| crystal | space group | case | method | remark | result |
|---|---|---|---|---|---|
| LaYO3 | Pnma | at 300 K | ML-r²SCAN | - | lattice thermal conductivity (k_L) 2.1 W/(m K) |
| Ta2OsC | P63/mmc | - | ML-r²SCAN | - | total DOS at the Fermi energy 0.56 per eV per atom |
| VSnSi | P3212 | - | ML-r²SCAN | - | DOS at E_F 0.52 per eV per atom |
| YScGaGe | Amm2 | (100) surface | ML-r²SCAN | - | average surface stress (f_xx + f_yy)/2 (positive in tension) 0.9 N/m |
| Ca2Mg3AgPt18 | Pca21 | - | ML-r²SCAN | - | ε″ (interband, 3 eV) 12 |
| Sc6Sn2GeS3 | R-3m | - | ML-r²SCAN | - | vibrational contribution to the free energy at 600 K -134 meV per atom |
| MoPdIn2 | Fm-3m | - | ML-r²SCAN | probably metallic, and in good metals electrons carry most of the heat | κ_L,min 0.76 W/(m K) |
| NiVF | P21 | - | ML-r²SCAN | - | elastic constant C44 41 GPa |
| Hf3Te4S2 | P3m1 | - | ML-r²SCAN+rVV10 | - | elastic constant C13 7 GPa |
| LaNbP | P4/nmm | - | ML-r²SCAN | - | total DOS at the Fermi energy 0.45 per eV per atom |
| PdMnRu2 | P4/mmm | - | ML-r²SCAN | - | Debye characteristic temperature 438 K |
| TiPtAl2 | P21/m | - | ML-r²SCAN | - | ε″ (interband, 5 eV) 11 |
| Eu2Pd2PrSn3 | Cm | - | ML-r²SCAN | - | volume-specific absorption cross-section σ_abs/V of a small sphere in H₂O (400–700 nm) 17 μm²/μm³ |
| SrMgP2O7 | P-1 | fluorine incorporated on the oxygen sublattice (FO), under the most favorable growth conditions for the defect | ML-r²SCAN with HSE06 band edges | further charges may be stable | formation energy (charge +1, Fermi level at VBM) -2.6 eV |
| NiAg3 | I4/mmm | - | ML-r²SCAN | - | ε″ (interband, 1 eV) 28 |
| PuRu9Ga2 | P4/mmm | - | ML-r²SCAN | - | Pugh's ratio B/G 2.6 |